Estimates for ideal, clean interfaces

Formula  Method  Remark  Result
Mo(110) on Mo2N(100) (anti-anatase structure)  ML-r2SCAN+rVV10  this method has passed no lab check, and failed one on pairs that react  interface separation energy 4.44 J/m²
LaSe(100) [Fm-3m]/PbS(110) [Fm-3m] interface  ML-r2SCAN+rVV10  this method failed a lab check: work of separation  work of separation per unit area 1 J/m²
WC(11-20) [P-6m2]/La4Ti3O12(0001) [R-3] interface  ML-r2SCAN+rVV10  this method failed a lab check: work of separation  work of separation per unit area 2.42 J/m²
LaPd3(111) [Pm-3m]/Mo3Ge(111) [Pm-3n] interface  ML-r2SCAN+rVV10  -  work of separation per unit area 2.93 J/m²
InOF(100) [Fddd]/TlInSe2(110) [I4/mcm] interface  ML-r2SCAN+rVV10  -  work of separation per unit area 1.52 J/m²
Mn5Ge3(10-10) [P63/mcm]/ZrO2(100) [P42/nmc] interface  ML-r2SCAN+rVV10  this method failed a lab check: work of separation  work of separation per unit area 1.41 J/m²
Fm-3m ThP(100) on P4/nmm TaMoN(001)  ML-r2SCAN+rVV10  -  work of separation per unit area 1.37 J/m²
BeS(111)B [F-43m]/Cs2PtCl6(111) [Fm-3m] interface  ML-r2SCAN+rVV10  -  work of separation per unit area 0.39 J/m²
NbSe2(0001) [P63/mmc]/W(100) [Pm-3n] interface  ML-r2SCAN+rVV10  -  work of separation per unit area 2.27 J/m²
Pm-3m NbO(110) on Pm-3m YMg(110)  ML-r2SCAN+rVV10  -  work of separation per unit area 2.06 J/m²
Os(0001) on LaOCl(001) (matlockite structure)  ML-r2SCAN+rVV10  this method failed a lab check: a work of adhesion's change between two substrates  interface separation energy 0.67 J/m²
IrO2(110) [P42/mnm]/NbB(001) [Cmcm] interface  ML-r2SCAN+rVV10  -  work of separation per unit area 4.17 J/m²
ScAl3(100) [Pm-3m]/LaOS(201) [Cmce] interface  ML-r2SCAN+rVV10  this method failed a lab check: work of separation  work of separation per unit area 1.89 J/m²
LaSn3(100) [Pm-3m]/Mo3Si(110) [Pm-3n] interface  ML-r2SCAN+rVV10  -  work of separation per unit area 3.38 J/m²
P4/mmm MnPd(101) on C2/m CoGe(100)  ML-r2SCAN+rVV10  -  work of separation per unit area 3.04 J/m²
Ag3Sn(001) [Pmmn]/Ca2Ge(100) [Pnma] interface  ML-r2SCAN+rVV10  this method failed a lab check: work of separation  work of separation per unit area 1.28 J/m²
Y(0001)/Ta3N5(110)  ML-r2SCAN+rVV10  this method failed its lab check  interface separation energy 2.65 J/m²
MgAl2O4(100) [Fd-3m]/LaSeF(10-10) [P63/mmc] interface  ML-r2SCAN+rVV10  -  work of separation per unit area 1.41 J/m²
MoP(10-10) [P-6m2]/LiGa(111) [Fd-3m] interface  ML-r2SCAN+rVV10  -  work of separation per unit area 1.45 J/m²
ZrCl2(0001) [R3m]/SiC(110) [F-43m] interface  ML-r2SCAN+rVV10  -  work of separation per unit area 0.33 J/m²
ZrO2(111) [Fm-3m]/RbErO2(0001) [R-3m] interface  ML-r2SCAN+rVV10  -  work of separation per unit area 0.29 J/m²
CdZnTe2(112) [P-4m2] [zincblende (110)]/Zn2SnO4(010) [Imma] [spinel (110)] interface  ML-r2SCAN+rVV10  -  work of separation per unit area 1.21 J/m²
ZnS(100) [F-43m]/Si(100) [Fd-3m] interface  ML-r2SCAN+rVV10  -  work of separation per unit area 1.64 J/m²
Co(100) [Fm-3m]/Bi2GeO5(110) [Cmc21] interface  ML-r2SCAN+rVV10  this method failed a lab check: work of separation  work of separation per unit area 1.02 J/m²
Y3Ge5(010) [Fdd2]/AcOCl(001) [P4/nmm] interface  ML-r2SCAN+rVV10  this method failed a lab check: work of separation  work of separation per unit area 0.38 J/m²
I4/mmm Sr4P2O(001) on I-4 Cu2ZnSnS4(100)  ML-r2SCAN+rVV10  -  work of separation per unit area 1.01 J/m²
PdCoO2(01-15) [R-3m]/YSe(100) [Fm-3m] interface  ML-r2SCAN+rVV10  -  work of separation per unit area 2.81 J/m²
SrGa2Te4(010) [Cccm]/NaLuS2(0001) [R-3m] interface  ML-r2SCAN+rVV10  -  work of separation per unit area 0.81 J/m²
MoO2(100) [P42/mnm]/YbSi2(11-20) [P6/mmm] interface  ML-r2SCAN+rVV10  -  work of separation per unit area 1.22 J/m²
C2/c YNbO4(22-1) on P-3m1 Sm2O2S(0001)  ML-r2SCAN+rVV10  -  work of separation per unit area 1.65 J/m²
P63/mmc Ta2AlC(0001) on P63/mcm Hf5Si3(0001)  ML-r2SCAN+rVV10  -  work of separation per unit area 4.97 J/m²
Li(100) [Im-3m]/ZrO2(100) [Pca21] interface  ML-r2SCAN+rVV10  this method failed a lab check: work of separation  work of separation per unit area 1.64 J/m²